Machine-learning estimates, not calculations

ML-HSE06 gives the (Ca_Hf + N_O) complex in ferroelectric orthorhombic hafnium oxide an Eb (energy cost of separating the pair) for (Ca_Hf–N_O)²⁺ formed from Ca_Hf¹⁻ + N_O³⁺ of 2.27 eV.